Estimates for ideal, clean interfaces

ML-estimated r²SCAN+rVV10 run on YbIn(111)/Li2S(111) interface (remark: this method failed a lab check: work of separation) finished: interfacial work of separation = 0.7 J m⁻²
ML-estimated r²SCAN+rVV10 run on PtSi(011)/ZnF2(101) interface (remark: this method failed a lab check: work of separation) finished: interfacial work of separation = 1.12 J m⁻²
ML-estimated r²SCAN+rVV10 run on HgIn(01-12)/Mo3Si(100) interface finished: interfacial work of separation = 2.44 J m⁻²
ML-estimated r²SCAN+rVV10 run on Pt2Si(100)/HoS(100) interface finished: interfacial work of separation = 2.05 J m⁻²
ML-estimated r²SCAN+rVV10 run on Ag(111)/B(10-11) interface (remark: this method failed a lab check: work of separation) finished: interfacial work of separation = 2.39 J m⁻²
ML-estimated r²SCAN+rVV10 run on Pnma Co2Si(101) on I4/m Ti5Se4(110) finished: interfacial work of separation = 2.43 J m⁻²
ML-estimated r²SCAN+rVV10 run on Ag3PO4(110)/ZnAl2O4(110) interface finished: interfacial work of separation = 1.38 J m⁻²
ML-estimated r²SCAN+rVV10 run on Ni(111) on ZnF2(110) (rutile structure) (remark: this method failed a lab check: a work of adhesion's change between two substrates) finished: interfacial work of separation = 0.83 J m⁻²
ML-estimated r²SCAN+rVV10 run on ScGe2(010)/WN(10-12) interface finished: interfacial work of separation = 3.83 J m⁻²
ML-estimated r²SCAN+rVV10 run on TiN(100)/AgScO2(01-12) interface (remark: this method failed a lab check: work of separation) finished: interfacial work of separation = 1.24 J m⁻²
ML-estimated r²SCAN+rVV10 run on TaS2(0001)/YGe(111) interface finished: interfacial work of separation = 1.52 J m⁻²
ML-estimated r²SCAN+rVV10 run on ZnF2(100)/PbTe(110) interface finished: interfacial work of separation = 0.66 J m⁻²
ML-estimated r²SCAN+rVV10 run on I4/mcm Zr2Si(101) on Fm-3m DyH2(110) finished: interfacial work of separation = 1.88 J m⁻²
ML-estimated r²SCAN+rVV10 run on Pm-3m PrCd(100) on P212121 BaSiO3(001) (remark: this method failed a lab check: work of separation) finished: interfacial work of separation = 0.85 J m⁻²
ML-estimated r²SCAN+rVV10 run on Fm-3m TiC(100) on P63/mmc Tm(0001) finished: interfacial work of separation = 3.07 J m⁻²
ML-estimated r²SCAN+rVV10 run on Nb(110) on BeO(11−20) (wurtzite type) (remark: this method failed a lab check: a work of adhesion's change between two substrates) finished: interfacial work of separation = 1.32 J m⁻²
ML-estimated r²SCAN+rVV10 run on Li(110) on Y-terminated YB2(0001) (aluminium diboride type) (remark: this method has passed no lab check, and failed one on pairs that react) finished: interfacial work of separation = 1.4 J m⁻²
ML-estimated r²SCAN+rVV10 run on HfRu(110)/Nb(100) interface finished: interfacial work of separation = 4.08 J m⁻²
ML-estimated r²SCAN+rVV10 run on Ta3B2(111)/Fe3Si(111) interface finished: interfacial work of separation = 4.78 J m⁻²
ML-estimated r²SCAN+rVV10 run on YGe3(010)/LaMg3(110) interface finished: interfacial work of separation = 2.34 J m⁻²
ML-estimated r²SCAN+rVV10 run on YCo5(10-10)/MoO3(100) interface (remark: this method failed a lab check: work of separation) finished: interfacial work of separation = 3.15 J m⁻²
ML-estimated r²SCAN+rVV10 run on cubic TaN(100)/PtAs2(100) interface (remark: this method failed a lab check: work of separation) finished: interfacial work of separation = 2.5 J m⁻²
ML-estimated r²SCAN+rVV10 run on Sn(100)/Na2PtO2(001) interface (remark: this method failed a lab check: work of separation) finished: interfacial work of separation = 0.46 J m⁻²
ML-estimated r²SCAN+rVV10 run on ZnO(10-10)/FeP2(010) interface finished: interfacial work of separation = 1.17 J m⁻²